A fitted model's guesses for materials that may not exist.

Si0.71875Ge0.28125/Si0.8125Ge0.1875 on Ge(001) / ML-HSE06 + SOC (remark: this method failed a lab check) / conduction-band offset (Si0.8125Ge0.1875 minus Si0.71875Ge0.28125) -0.1 eV
ScYSrTe4 (space group Pnma), Sr_Sc–Sc_Sr double antisite, charge: 0 / ML-DFT-r2SCAN / E_f (close antisite pair) 1.4 eV
Ir3In2Sc2 (space group C2/m) / ML-DFT-r2SCAN / estimated electronic band gap 0.0 eV
MgGeN2 (space group I-42d), N-site C / ML-DFT-HSE06 (remark: further charges may be stable) / (1+/0) level relative to the valence band maximum 0.5 eV